Estimates from a network trained on simulations for real and hypothetical materials.

| compound | symmetry | case | functional | remark | result |
|---|---|---|---|---|---|
| In0.75Ga0.25As/In0.0625Al0.25Ga0.6875As0.4375Sb0.5625 heterojunction, (001) orientation, at the in-plane lattice constant of InP | - | - | ML-HSE06 + SOC | this method failed a lab check | barrier height for electrons going from the first layer to the second layer 0.84 eV |
| LiCuSbSe4F | P1 | - | ML-DFT-r2SCAN | - | static dielectric constant ε0 16.1 |
| Ti2Mn2CrO9 | P-1 | - | ML-r²SCAN+U and HSE06 | - | high-frequency dielectric constant 6.12 |
| Pm-3m YZn(111) on F-43m AlAs(110) | - | - | ML-r²SCAN+rVV10 with HSE06 band edges | this method failed a lab check | electron barrier height 0.69 eV |
| BaNd2PdS5 | P4/mbm | (201) surface | ML-r²SCAN+rVV10 | - | surface energy γ 0.90 J/m² |
| amorphous Ta2O5–MgO–Al2O3–Nb2O5 (48.8 mol% Ta2O5, 37.4 mol% MgO, 10.6 mol% Al2O3, 3.3 mol% Nb2O5) | - | - | ML-r²SCAN with HSE06's shift | a learned potential made the glass; this method failed a lab check | predicted optical band gap (Tauc) 4.73 eV |
| YPS | Pnma | - | ML-DFT-r2SCAN | - | valence-band hole effective mass 0.78 mₑ |
| Rb2AlTe2H2Au3 | P4/mnc | - | ML-DFT-r2SCAN | - | G-modulus 11.5 GPa |
| LiSc4AlS8 | Pmma | - | ML-r²SCAN+rVV10 | - | lattice contribution to the thermal conductivity at 300 K (directional average, single isotope per element, r2SCAN + BTE) 6.0 W m-1 K-1 |
| Pd(100)/single-layer GeS contact | - | - | ML-r²SCAN+rVV10 with HSE06 band edges | this method failed a lab check | electron barrier height 0.99 eV |
| orthorhombic BiGaO3(100)/tetragonal Ba2ZrS4(110) interface | - | - | ML-r²SCAN+rVV10 with HSE06 band edges | - | barrier height for holes going from the film to the substrate -1.03 eV |
| PtS | P42/mmc | N on S's site | ML-r²SCAN with HSE06 band edges | further charges may be stable | (0/+1) CTL above the VBM 0.16 eV |
| KLuCdTe3 | Cmcm | (010) surface, from the bulk band edges | ML-r²SCAN+rVV10 | - | ionisation energy 3.26 eV |
| amorphous Ni72Hf16P12 oxide | - | - | ML-r²SCAN with HSE06's shift | a learned potential made the glass; this method failed a lab check | predicted optical band gap (Tauc) 4.60 eV |
| LaMoN3 | R3c | (11-20) surface plane | ML-r²SCAN+rVV10 | - | surface energy γ 1.51 J/m² |
| ZnGa2O4 | Imma | Ce on Ga's site | ML-DFT-HSE06 | further charges may be stable | (0/+1) CTL above the VBM 2.53 eV |